Q: What does ML-r²SCAN+rVV10 with HSE06 band edges give for Ta2N (10-10)/MgNb2O6 (110) (remark: this method failed a lab check)?
A: The n-type Schottky barrier height is 0.7 eV.